All values below are estimates from a machine-learned model of what the named method would give, not calculations or measurements. Some random noise has been added.

The defect-pair binding energy (all species neutral, positive for attraction) for the nearest-neighbour pair of the P-on-Y substitution and an extra Ru atom between lattice sites in Y2O3, according to surrogate HSE06, is 3.7 eV.
The surrogate HSE06 number for the pair binding energy (neutral charge states, negative if unbound) of an interstitial Na atom as a nearest neighbour of a single H atom replacing N in BN (F-43m) is about 6.87 eV.
In the case of the Hf-on-Te substitution with an extra Nb atom on the monolayer as its nearest neighbour in monolayer MoTe2 (remark: all defects neutral), the pair binding energy from surrogate HSE06 is 0.9 eV.
Estimated binding energy (energy released when two neutral defects form a neutral pair) for a complex of Na at an interstitial site and an extra Mn atom between lattice sites at nearest-neighbour separation in ZrO2 (P21/c) (surrogate HSE06): 0.99 eV.
The association energy (energy released on pairing, with all species neutral) obtained with surrogate HSE06 for the nearest-neighbour configuration of Sb on the Zn sublattice and one O atom in an interstitial position in zinc-blende ZnS is 3.59 eV.
The surrogate HSE06 value of the pair dissociation energy (energy needed to split the neutral pair into isolated neutral defects) for the nearest-neighbour configuration of the Au_B substitutional defect and As substituting for N in BN (F-43m) is about 1.14 eV.
The surrogate HSE06 neutral complex binding energy for the C_i defect next to the Sn-on-Sc substitution in bixbyite Sc2O3 is 2.7 eV.
System: a single N interstitial next to interstitial Cl in Al2O3 (C2/m); functional: surrogate HSE06; binding energy (energy released when two neutral defects form a neutral pair): about 1.72 eV.
The defect-pair binding energy (all species neutral, positive for attraction) for La at a site normally held by W with an extra Ti atom on the monolayer as its nearest neighbour in monolayer WS2, according to surrogate HSE06, is about 2.8 eV.
The binding energy (cost of moving the two defects far apart, all species neutral) for N on the O sublattice with the In_Al substitutional defect as its nearest neighbour in Al2O3 (C2/m), according to surrogate HSE06, is 0.1 eV.
Surrogate HSE06 pair binding energy for a defect pair in bulk 2H-WSe2 with a single La atom replacing W next to the Si-on-W substitution (remark: all defects neutral): 0.8 eV.
Note that the surrogate HSE06 binding energy (separated minus paired, all defects neutral) for La at a site normally held by W with a single Cu adatom as its nearest neighbour in monolayer WSe2 is 2.2 eV.
Q: What is the surrogate HSE06 defect-defect binding energy for a single H atom replacing O as a nearest neighbour of a single F atom replacing O in ZnO (remark: all defects neutral)? A: about 0.6 eV.
Evaluating the pair binding energy (neutral charge states, negative if unbound) for the nearest-neighbour configuration of one Al atom adsorbed on the sheet and Mn on the Mo sublattice in monolayer MoSe2 with surrogate HSE06 gives 1.6 eV.
For the defect binding energy (pair and separate parts all uncharged, positive means bound) for the 1NN complex of Ni occupying one Mg site with a vacancy left by a missing Mg atom in rock-salt MgO, the surrogate HSE06 value is 3.3 eV.
Property: neutral binding energy (referenced to the two isolated neutral defects, positive if pairing is favoured); system: an empty Si lattice site directly beside interstitial Pt in hafnon, HfSiO4; surrogate HSE06 value: 10.2 eV.
As for the 1NN complex of the Ge-on-Ga substitution with S occupying one P site in zinc-blende GaP (remark: all defects neutral), the pair binding energy with surrogate HSE06 comes out at about 0.3 eV.
